A fitted model's guesses for known or invented materials (not calculations).

We ran ML-r²SCAN+rVV10 on amorphous SiNH (atomic ratio Si:N:H = 37:28:35, 2.210 g/cm3) (remark: a learned potential made the glass) and found that its formation energy is -0.50 eV per atom.

We ran ML-r²SCAN+rVV10 on amorphous Si<sub>0.7</sub>P<sub>0.17</sub>Zn<sub>0.13</sub>O<sub>1.96</sub> (remark: a learned potential made the glass) and found that its Young modulus is 58 GPa.